Rough figures, taken from calculations and perturbed at random.

For the Cr–vacancy pair moving on the Al sublattice in fcc Al (remark: The lowest form has the vacancy as far from the guest as the definition allows, so they may repel, and be kept together only by the definition), the E_mig for 3D diffusion expected from approximate r2SCAN is 0.87 eV.
Applied to C migration by the interstitial mechanism in Ga2O3 (C2/m, β-phase, charge +4), approximate r2SCAN gives the activation barrier for migration along the (0 0 1) plane (upper bound) as 1.84 eV.
For a film of Ga2S3(010) (Cc) on SnTe(100) (Fm-3m), approximate r2SCAN+rVV10 with HSE06 band edges gives the VBO (Ga2S3 − SnTe) as -1.8 eV.
Result for N on O's site next to a vacancy of O in θ-Al2O3 (C2/m), approximate HSE06 level, metastable transition level ε(0/+1) measured down from the CBM: about 2.57 eV.
Turning to Ga in place of Ge or Si at the interface of Ge on Si0.25Ge0.75(001) (0.79×10¹⁴ per cm²) (remark: the alloy is an ordered stand-in), the approximate r2SCAN energy change on moving the impurity from bulk germanium to the interface amounts to about 0.03 eV.
With exchange and correlation described by approximate HSE06 + SOC, the E_seg relative to the bulk for the Ge-site B impurity in the amorphous overlayer of Ti0.33(Si,Ge)0.67/Si0.5Ge0.5 contact sample #4 (site #5, neighbors Ti ×3, Ge ×2, Si ×1) is -0.22 eV.
At the approximate HSE06 level, the energy change on moving the impurity from bulk germanium to the interface for substitutional Tl on the Ge site at the GaAs/Ge(110) interface (incorporated dose: 1.46x10^14 at/cm2) is about -0.1 eV.
If approximate r2SCAN is used for FeSi on amorphous HfO2 (remark: a learned potential made the glass), the resulting unrelaxed Wad is about 1.9 J/m².
The short answer is that the approximate r2SCAN+rVV10 with HSE06 band edges CBO (Sc2O2S − Ag2SeO4) for P63/mmc Sc2O2S(0001) on Fddd Ag2SeO4(001) is 2.1 eV.
Within the approximate r2SCAN with HSE06 band edges approximation, the EF − Ev at the interface for V3Sr on amorphous SiO2 (remark: a learned potential made the glass; doubtful) takes the value about 6.23 eV.
The approximate r2SCAN energy barrier for migration within the (0 0 1) plane for the Ti–vacancy pair moving on the Y sublattice in rhombohedral YOF (-2 charge state) (remark: In r2SCAN the search met a form with two or more host atoms on other elements' sites, 2.3 eV under the path's top; The lowest form's or the saddle's largest moves, in the smaller cell and then in HSE06, add up to over 0.8 Å, so HSE06's value is less sure) is about 3.4 eV.
In the case of In in place of Ge or Si at the interface of Si0.5Ge0.5 on Ge(001) (1.55×10¹⁴ per cm²) (remark: the alloy is an ordered stand-in), the partition energy ΔE_part (Si0.5Ge0.5 − Ge) from approximate HSE06 is 0.22 eV.
